Formula, Space group, Case, Method, Enthalpy of dissolution of the solute from its elemental form [eV]
Mn, Pm-3n, dilute limit of Se doping, ML-r2SCAN, -0.11
Hf, P63/mmc, dilute Ta solute, ML-r2SCAN, 0.67
As, R-3m, dilute limit of Si doping, ML-r2SCAN+rVV10, 0.36
C, P6_3/mmc, dilute limit of Au doping, ML-r2SCAN+rVV10, 7.25